Estimates, from a fitted model

Columns: ML-estimated relative permittivity; ML-estimated incompressibility [GPa]
CeTiNbO6 | 38, 132
PbTi0.3Sn0.7O3 | 330, 106
BaLu6Pd7O24 (barium lutetium palladium oxide) | 15, 201
DyO6SbTi | 19, 156
PtBr (platinum monobromide) | 8, 29.7
SnZrO4 | 17, 199
BaSnGeO5 | 12, 95
Pb0.7Zn0.3Te (lead zinc telluride) | 61, 30.9
TbSbTe3 | 43, 40.0
FeVTaO6 (iron vanadium tantalum oxide) | 34, 178
Ca2O16Sn7 | 13, 173
Dy2Te4S11 | 18, 28.4
Sr2Si2PbO7 | 15, 85
Ba4FeSbO8 (Cmmm) | 19, 109
GdSbO4 | 13, 147
PbTi0.4Hf0.6O3 (lead titanium hafnium oxide) | 280, 103